Approximate values from a learned model for real and hypothetical materials (not calculations).

When cubic SiV4S8 (F-43m, No. 216) is calculated with ML-r2SCAN+U and PBEsol+U, the largest electromechanical coupling k_t² is 0.3 %.
We ran ML-r2SCAN on tetragonal Au22Rh2InCr (I41md, No. 109) and found that its C_abs/V of a small sphere in water (400–700 nm) is 23 μm²/μm³.
We ran ML-r2SCAN+rVV10 shifted to the HSE06 gap on triclinic ZrCs2Te5As4S4 (P-1, No. 2) and found that its optical absorption coefficient for vertical transitions at a wavelength of 589 nm is 14 per μm.
We ran ML-r2SCAN on Co2Ni6C (Fm-3m) and found that its reflectance at a wavelength of 650 nm is 63 %.
We ran ML-r2SCAN+rVV10 on monoclinic Sc7Lu2Cs3Te12 (C2/m, No. 12) and found that its elastic stiffness constant C11 is 74 GPa.
When tetragonal Fe5Ti4Sc (P4/mmm, No. 123) is calculated with ML-r2SCAN, the DOS at the Fermi level (SOC included) is 0.22 per eV per atom.
We ran ML-r2SCAN on tetragonal PtPd2LaB (P4mm, No. 99) and found that its Fermi-level density of states is 0.19 per eV per atom.
We ran ML-r2SCAN with HSE06 band edges on a native O interstitial (O_i) in cubic barium metastannate (Pm-3m, No. 221) (under the most favorable growth conditions for the defect) (remark: further charges may be stable) and found that its defect formation energy ΔHD,q (q = 0, EF = EV) is 3.1 eV.
We ran ML-r2SCAN+rVV10 on tetragonal RhRuY2Ge2 (P-4m2, No. 115) and found that its elastic stiffness constant C13 is 68 GPa.
When orthorhombic InRhTi (Cmcm, No. 63) is calculated with ML-r2SCAN, the longitudinal sound velocity is 4.9 km/s.
When Hf5MgCu6 (Immm) is calculated with ML-r2SCAN, the B/G is 2.8.
When cubic Fe2Ta4C (Fd-3m, No. 227) is calculated with ML-r2SCAN, the vib. free energy (100 K) is 40 meV/atom.
When KPrGeSe4 (P21) is calculated with ML-r2SCAN+rVV10 and r2SCAN, the piezoelectric coefficient d33 maximized over crystal orientation is 8 pC/N.
When tetragonal Bi5CuBa8 (I-4, No. 82) is calculated with ML-r2SCAN+rVV10, the universal anisotropy index (5G_V/GR + KV/KR − 6) is 0.4.
We ran ML-r2SCAN on trigonal Rh3Ru2 (P-31c, No. 163) and found that its interband contribution to ε2 at 3 eV is 21.
We ran ML-r2SCAN on tetragonal In2Ni3Fe (P4/mmm, No. 123) and found that its net spin moment is 0.11 μB per atom.